Machine-learning estimates, not calculations

formula, symmetry, case, functional, migration barrier [eV]
SiC, "F-43m, no. 216", "Y_i diffusion, 3C, q=+3", ML-HSE06, 2.97